These calculated values have been blurred a little, so none is exact

Formula & Space group & Case & Method & Remark & Result \\
\hline
GeO2 & P3121 & C_int(0), α-quartz & approximate HSE06 & - & rate-limiting migration barrier (along [0 0 1]) 2.65 eV \\
anatase TiO2 & - & Au_i in the +3 charge state & approximate HSE06 & - & energy barrier for diffusion (excluding formation) (in all three dimensions) 1.75 eV \\
Sc2O3 & Ia-3 & interstitial Fe atoms, q = +3, bixbyite, unpaired electrons: 5 & approximate r2SCAN & - & migration barrier (in all three dimensions) 1.5 eV \\
Si & Fd-3m & interstitial Co, q = +1, diamond-cubic, unpaired electrons: 2 & approximate r2SCAN & - & kinetic barrier to long-range diffusion (in all three dimensions) 1.29 eV \\
wurtzite AlN & - & P_int in the -1 charge state & approximate r2SCAN & - & kinetic barrier to long-range diffusion (in all three dimensions) 1.47 eV \\
ZnO & P63mc & Mn on interstitial sites carrying total charge +2, wurtzite, unpaired electrons: 5 & approximate HSE06 & - & migration barrier (in all three dimensions) 0.5 eV \\
InGaAs2 & - & diffusing Sb interstitials in charge state +1, ordered zinc-blende & approximate HSE06 & The search reached its limit of time before it had tried every likely hop, so a lower path is likelier than usual & diffusion barrier (along [1 0 0]) 0.99 eV \\
bulk 2H-MoS2 & - & La on interstitial sites in charge state +3 & approximate HSE06 & r2SCAN's barrier changed by -0.38 eV from the smaller supercell to the larger, so it may not be converged in the cell's size & migration barrier (within the (0 0 1) plane) 2.19 eV \\
MgO & Fm-3m & Ga migration by the interstitial mechanism, rock-salt, charge +3 & approximate r2SCAN & - & migration barrier (in all three dimensions) 0.71 eV \\
SnO & P4/nmm & ruthenium migration by the interstitial mechanism, tetragonal, charge +1, unpaired electrons: 1 & approximate HSE06 & The search reached its limit of time before it had tried every likely hop, so a lower path is likelier than usual & long-range migration barrier (within the (0 0 1) plane) 0.73 eV \\
TiSi2 & - & Cr_Ti–V_Ti pair, C54 & approximate r2SCAN & - & kinetic barrier to long-range diffusion (along [0 1 1]) 3.47 eV \\
TaC & - & N(C) diffusing via V(C), rock-salt & approximate r2SCAN & - & migration energy (in all three dimensions) 3.54 eV \\